Estimated by a model fitted to DFT

estimated r²SCAN+rVV10 predicts that Zr$_2$InN(0001) [P6$_3$/mmc] on HfN(100) [Fm-3m] has a work of separation of 2.35 J/m2.
estimated r²SCAN+rVV10 predicts that LiZn(110) [Fd-3m] on WSi$_2$(101) [I4/mmm] has a work of separation of 2.37 J/m2.
estimated r²SCAN+rVV10 gives Pnma BaH2(001) on R-3m NaN3(11-20) a work of separation of 0.46 J/m2.
estimated r²SCAN+rVV10 gives Cd(0001)/RuO$_2$(101) (remark: this method has passed no lab check, and failed one on pairs that react) a work of separation of 1.14 J/m2.
estimated r²SCAN+rVV10 gives LiI(100) [Fm-3m] on KCl(100) [Fm-3m] a work of separation of 0.34 J/m2.
estimated r²SCAN+rVV10 predicts that AlB$_2$(10-11) [P6/mmm] on InGaN$_2$(100) [Pmc2$_1$] [wurtzite (11-20)] (remark: this method failed a lab check: work of separation) has a work of separation of 2.38 J/m2.
estimated r²SCAN+rVV10 gives P6/mmm YbSi2(11-20) on Fm-3m SrS(100) (remark: this method failed a lab check: work of separation) a work of separation of 0.76 J/m2.
estimated r²SCAN+rVV10 predicts that Pd$_7$Se$_4$(100) [P2$_1$2$_1$2] on Cu$_3$VS$_4$(100) [P-43m] (remark: this method failed a lab check: work of separation) has a work of separation of 1.23 J/m2.